Rough figures, taken from calculations and perturbed at random

- monoclinic ZrO2 in P21/c, interstitial O next to interstitial O: approximate HSE (2-/4-) CTL above the VBM 2.81 eV
- corundum (Al2O3), oxygen self-interstitial: approximate HSE (0/2-) CTL above the VBM 4.38 eV
- HfO4Zr in Pc, oxygen self-interstitial complexed with a tungsten atom occupying a hafnium lattice site, ordered alloy: approximate HSE (0/-) CTL above the VBM 3.38 eV
- wurtzite OZn in P6_3mc, zinc monovacancy: approximate HSE (+/0) CTL above the VBM 0.44 eV
- zinc-blende GaP in F-43m, phosphorus monovacancy complexed with a sulfur atom occupying a phosphorus lattice site: approximate HSE (remark: the host may rearrange around S_P–v_P(0); S_P–v_P can rearrange into a lower defect) (2+/0) CTL above the VBM 0.43 eV
- MgO in Fm-3m, B on Mg's site next to Ga on Mg's site: approximate HSE (remark: B_Mg–Ga_Mg(-2) has rearranged away from the named sites; B_Mg–Ga_Mg(-3) has rearranged away from the named sites; the host may rearrange around B_Mg–Ga_Mg(-3); some electrons of B_Mg–Ga_Mg(-3) may be the host's own) (2-/3-) CTL above the VBM 6.82 eV
- zinc-blende GeSi, hydrogen interstitial complexed with a silicon monovacancy, ordered alloy: approximate HSE (2-/3-) CTL above the VBM 1.29 eV
- β-N4Si3 in P6_3/m, magnesium atom occupying a silicon lattice site: approximate HSE (0/-) CTL above the VBM 0.54 eV
- monoclinic HfO2, calcium atom occupying a hafnium lattice site complexed with an aluminum atom occupying a hafnium lattice site: approximate HSE (remark: the host may rearrange around Al_Hf–Ca_Hf(-1)) (-/3-) CTL above the VBM 1.73 eV
- wurtzite AlN in P6_3mc, hydrogen interstitial complexed with a titanium atom occupying an aluminum lattice site: approximate HSE (0/-) CTL above the VBM 4.16 eV
- GaInO4Zn in P2/m, oxygen self-interstitial complexed with a hafnium atom occupying an indium lattice site, ordered alloy: approximate HSE (2+/+) CTL above the VBM 0.26 eV
- zinc-blende GaAs in F-43m, As on Ga's site next to Si on Ga's site: approximate HSE (remark: the host may rearrange around As_Ga–Si_Ga(-1); at or just beyond a band edge in HSE06) (+/-) CTL above the VBM 1.44 eV